Machine-learning estimates, not calculations

We ran ML-hybrid DFT (HSE06) on the complex formed by a H interstitial and a Be interstitial in diamond cubic Si (space group Fd-3m) and found that its pair binding energy for (Be_i–H_i)⁺¹ formed from Be_i⁰ + H_i⁺¹ (> 0 is attractive) is 1.75 eV. We ran ML-estimated hybrid DFT (HSE06) on Si on Ga's site next to interstitial F in β-Ga2O3 (space group C2/m) and found that its pair binding energy for (Si_Ga–F_i)⁺¹ formed from Si_Ga⁺¹ + F_i⁰ (> 0 is attractive) is -0.04 eV. We ran estimated hybrid DFT (HSE06) on the complex formed by a Co interstitial and a C-on-B substitution in h-BN and found that its pair binding energy for EF = Ev + Eg/2 (> 0 is attractive) is -0.25 eV. We ran surrogate hybrid DFT (HSE06) on the complex formed by a Cu interstitial and a Sc-on-Hf substitution in HfO2 (space group Pca21) and found that its pair binding energy for (Sc_Hf–Cu_i)⁰ formed from Sc_Hf⁻¹ + Cu_i⁺¹ (> 0 is attractive) is 0.46 eV. We ran ML-estimated hybrid DFT (HSE06) on the complex formed by a Na interstitial and a Ru-on-Si substitution in 4H-SiC and found that its pair binding energy for (Ru_Si–Na_i)⁺³ formed from Ru_Si⁺² + Na_i⁺¹ (> 0 is attractive) is -0.74 eV. When the complex formed by a Ti-on-Hf substitution and a Ta-on-Hf substitution in HfZrO4 (space group Pc) (ordered mixed crystal) is calculated with ML-estimated hybrid DFT (HSE06), the pair binding energy for (Ta_Hf–Ti_Hf)⁰ formed from Ta_Hf⁺¹ + Ti_Hf⁻¹ (> 0 is attractive) is 0.28 eV. We ran ML-hybrid DFT (HSE06) on the complex formed by a Sn-on-Ga substitution and a Ni-on-Ga substitution in α-GaN and found that its pair binding energy for n-type limit, EF = Ec (> 0 is attractive) is 0.41 eV. When the complex formed by a C-on-Mg substitution and a B-on-Mg substitution in rock-salt MgO is calculated with estimated hybrid DFT (HSE06), the pair binding energy for neutral defects (> 0 is attractive) is 3.3 eV. When the complex formed by an Y-on-Al substitution and a Nb-on-Al substitution in sapphire (Al2O3) is calculated with estimated hybrid DFT (HSE06), the pair binding energy for p-type limit, EF = Ev (> 0 is attractive) is -0.19 eV. We ran ML-predicted hybrid DFT (HSE06) on the complex formed by a substitutional Sb impurity and a substitutional As impurity in C (space group Fd-3m) and found that its pair binding energy for (As_C–Sb_C)⁺² formed from As_C⁺¹ + Sb_C⁺¹ (> 0 is attractive) is -3.7 eV. We ran estimated hybrid DFT (HSE06) on the complex formed by a vanadium interstitial and an O interstitial in zinc-blende SiGe (space group F-43m) (ordered mixed crystal) and found that its pair binding energy for (O_i–vanadium_i)⁺¹ formed from O_i⁰ + vanadium_i⁺¹ (> 0 is attractive) is 0.64 eV. We ran ML-estimated hybrid DFT (HSE06) on the complex formed by an As-on-N substitution and an As-on-N substitution in beta-Si3N4 and found that its pair binding energy for EF = Ev + Eg/2 (> 0 is attractive) is 0.1 eV.